{"compound": "radium calcium cadmium selenide (Ra₂Ca₂CdSe₅)", "space_group": "P4₁2₁2", "method": "ML-r2SCAN+rVV10 and r2SCAN", "largest harvesting figure [GPa]": 0.17}
{"compound": "HgCu₂SiTe₂S₂", "space_group": "Fmm2", "method": "ML-r²SCAN", "largest harvesting figure [GPa]": 2.48}
{"compound": "Zn₂Si₂As₃P", "space_group": "C2", "method": "ML-r²SCAN", "largest harvesting figure [GPa]": 0.19}
{"compound": "Li4Sr4Sb3As", "space_group": "Pmc21", "method": "ML-r²SCAN", "largest harvesting figure [GPa]": 0.18}
{"compound": "Cd2Sn2SbP3", "space_group": "C2", "method": "ML-r2SCAN+rVV10 and r2SCAN", "largest harvesting figure [GPa]": 0.06}
{"compound": "LaTiSbO6", "space_group": "P312", "method": "ML-r²SCAN", "largest harvesting figure [GPa]": 0.72}
{"compound": "lead orthovanadate", "space_group": "C2", "method": "ML-r²SCAN", "largest harvesting figure [GPa]": 3.46}
{"compound": "cadmium iron telluride (Cd₄Fe₆Te₁₃)", "space_group": "I4̄3m", "method": "ML-r2SCAN+rVV10 and r2SCAN", "largest harvesting figure [GPa]": 0.00}